Surrogate-model predictions

ML-estimated r2SCAN+rVV10 gives Ni(001) on a CaTiO3(001) substrate (remark: this method failed a lab check: a work of adhesion's change between two substrates) a work of separation of 1.6 J/m².
ML-estimated r2SCAN+rVV10 gives hexagonal Ta5N6(10-10) covered by cubic LaNi2(110) a work of separation of 3.3 J/m².
ML-estimated r2SCAN+rVV10 predicts that orthorhombic FeAl6(111) covered by cubic TaC(100) has a work of separation of 1.9 J/m².
ML-estimated r2SCAN+rVV10 gives Fd-3m YRh2(111) on F-43m ZnS(110) (remark: this method failed a lab check: work of separation) a work of separation of 1.9 J/m².
ML-estimated r2SCAN+rVV10 predicts that tetragonal RbN3(100) covered by cubic Cs2SnCl6(111) has a work of separation of 0.3 J/m².
ML-estimated r2SCAN+rVV10 predicts that tetragonal Cr5B3(112) covered by Td-TaIrTe4(001) has a work of separation of 2 J/m².
ML-estimated r2SCAN+rVV10 predicts that cubic LaMg2(111) covered by cubic ScPt(111) has a work of separation of 2.6 J/m².
ML-estimated r2SCAN+rVV10 predicts that orthorhombic SrCaSi(100) covered by bcc Cs(111) (remark: this method failed a lab check: work of separation) has a work of separation of 0.4 J/m².
ML-estimated r2SCAN+rVV10 gives C49 ZrSi2(021) covered by cubic LaSe(100) a work of separation of 1.5 J/m².
ML-estimated r2SCAN+rVV10 predicts that Pu2C3-type Y2C3(110) covered by body-centered cubic Li(111) has a work of separation of 1.7 J/m².
ML-estimated r2SCAN+rVV10 gives tetragonal Sr2Nb5O9(001) covered by orthorhombic LaRh(001) a work of separation of 2.1 J/m².
ML-estimated r2SCAN+rVV10 gives monoclinic MoO2(100) covered by δ-TaNi3(100) a work of separation of 2.5 J/m².
ML-estimated r2SCAN+rVV10 predicts that hexagonal Nb2AlC(0001) covered by tetragonal WSi2(110) has a work of separation of 5.1 J/m².
ML-estimated r2SCAN+rVV10 predicts that tetragonal CuInS2(110) covered by AlB2-type YbSi2(10-11) (remark: this method failed a lab check: work of separation) has a work of separation of 1.4 J/m².
ML-estimated r2SCAN+rVV10 predicts that tetragonal Mo2B(211) covered by orthorhombic CaAg(010) has a work of separation of 2.1 J/m².
ML-estimated r2SCAN+rVV10 predicts that I41md NbP(101) on P-6m2 TaN(10-10) has a work of separation of 1.6 J/m².
ML-estimated r2SCAN+rVV10 gives double perovskite Ca3WO6(001) covered by orthorhombic perovskite SrNbO3(010) (remark: this method failed a lab check: work of separation) a work of separation of 2.9 J/m².
ML-estimated r2SCAN+rVV10 gives CuAu-I-type MnPt(110) covered by tetragonal MoSi2(110) a work of separation of 3.7 J/m².
ML-estimated r2SCAN+rVV10 gives hexagonal HfB2(0001) covered by B2 NdCd(111) a work of separation of 4.1 J/m².
ML-estimated r2SCAN+rVV10 gives rhombohedral Bi2Se3(0001) covered by cubic ZnTe(111)A a work of separation of 0.3 J/m².
ML-estimated r2SCAN+rVV10 predicts that mullite-type Bi2Al4O9(100) covered by tetragonal CdGeAs2(110) has a work of separation of 0.7 J/m².
ML-estimated r2SCAN+rVV10 gives tetragonal Zr2Ni(101) covered by tetragonal Pt2Si(101) a work of separation of 3.7 J/m².
ML-estimated r2SCAN+rVV10 gives F-43m ErNiSb(110) on Pnnm CaBr2(110) a work of separation of 0.6 J/m².
ML-estimated r2SCAN+rVV10 predicts that cubic SrSe(100) covered by rock-salt ThGe(100) (remark: this method failed a lab check: work of separation) has a work of separation of 1.3 J/m².
ML-estimated r2SCAN+rVV10 predicts that I4/mmm TaNi2(001) on C2/m Sc2Si2O7(010) (remark: this method failed a lab check: work of separation) has a work of separation of 1.6 J/m².
ML-estimated r2SCAN+rVV10 predicts that CaCu5-type ThIr5(0001) covered by α-V3S(110) has a work of separation of 4.6 J/m².
ML-estimated r2SCAN+rVV10 gives cubic BaO(100) covered by orthorhombic La3TaO7(100) a work of separation of 0.9 J/m².
ML-estimated r2SCAN+rVV10 gives orthorhombic Pd2B(010) covered by rhombohedral Y2C(0001) a work of separation of 3.1 J/m².
ML-estimated r2SCAN+rVV10 gives Re(0001) on a Sc-terminated ScB2(0001) substrate (remark: this method has passed no lab check, and failed one on pairs that react) a work of separation of 4.1 J/m².
ML-estimated r2SCAN+rVV10 predicts that trigonal Ag2F(01-11) covered by tetragonal Ni3P(110) has a work of separation of 1.6 J/m².
ML-estimated r2SCAN+rVV10 gives R-3m LiPb(11-20) on Im-3m Cs(110) a work of separation of 0.5 J/m².
ML-estimated r2SCAN+rVV10 gives tetragonal AgAlSe2(110) covered by cubic YSe(100) (remark: this method failed a lab check: work of separation) a work of separation of 0.9 J/m².